ML estimates for possibly hypothetical materials

When ordered Mg0.75Zn0.25S (#156) is calculated with ML-DFT-r2SCAN (remark: without LO-TO splitting), the highest phonon wavenumber at q = 0 (without LO–TO splitting) is 384 cm-1.

We ran ML-r2SCAN+U on Cs2V10Si3NiS22 (#121) (remark: without LO-TO splitting) and found that its highest phonon wavenumber at q = 0 (without LO–TO splitting) is 528 cm-1.

We ran ML-DFT-r2SCAN on Sc3Si17B39C21 (#31) (remark: without LO-TO splitting) and found that its highest phonon wavenumber at q = 0 (without LO–TO splitting) is 1252 cm-1.

We ran ML-DFT-r2SCAN on LiSrGaN2 (#14) (remark: without LO-TO splitting) and found that its highest phonon wavenumber at q = 0 (without LO–TO splitting) is 630 cm-1.

We ran ML-DFT-HSE06 on La2WO6 (#19) (remark: without LO-TO splitting) and found that its highest phonon wavenumber at q = 0 (without LO–TO splitting) is 856 cm-1.

We ran ML-r2SCAN+rVV10 on BaCu2SnSe4 (I222) (remark: without LO-TO splitting) and found that its highest phonon wavenumber at q = 0 (without LO–TO splitting) is 249 cm-1.

We ran ML-DFT-r2SCAN on Ba4AgCuO6 (#63) (remark: without LO-TO splitting) and found that its highest phonon wavenumber at q = 0 (without LO–TO splitting) is 571 cm-1.

When Fe2Co2CuAgF12 (#2) is calculated with ML-r2SCAN+U (remark: without LO-TO splitting), the highest phonon wavenumber at q = 0 (without LO–TO splitting) is 534 cm-1.

When AcGaN2 (#19) is calculated with ML-DFT-r2SCAN (remark: without LO-TO splitting), the highest phonon wavenumber at q = 0 (without LO–TO splitting) is 667 cm-1.

When BaLaGaO4 (#11) is calculated with ML-DFT-r2SCAN (remark: without LO-TO splitting), the highest phonon wavenumber at q = 0 (without LO–TO splitting) is 699 cm-1.

When LiV3O6(TeO3)2 (#34) is calculated with ML-DFT-r2SCAN (remark: without LO-TO splitting), the highest phonon wavenumber at q = 0 (without LO–TO splitting) is 999 cm-1.

We ran ML-DFT-r2SCAN on Ba9Gd2Cu3Sn5O25 (#46) (remark: without LO-TO splitting) and found that its highest phonon wavenumber at q = 0 (without LO–TO splitting) is 713 cm-1.

We ran ML-r2SCAN+rVV10 on C2H6KN4O4As (Fdd2) (remark: without LO-TO splitting) and found that its highest phonon wavenumber at q = 0 (without LO–TO splitting) is 3610 cm-1.

We ran ML-DFT-r2SCAN on MnCaTiPa4 (Cm) (remark: without LO-TO splitting) and found that its highest phonon wavenumber at q = 0 (without LO–TO splitting) is 212 cm-1.

When MgMn5S8 (#119) is calculated with ML-r2SCAN+U (remark: without LO-TO splitting), the highest phonon wavenumber at q = 0 (without LO–TO splitting) is 364 cm-1.

When Sr3Ge2O7 (#139) is calculated with ML-DFT-r2SCAN (remark: without LO-TO splitting), the highest phonon wavenumber at q = 0 (without LO–TO splitting) is 699 cm-1.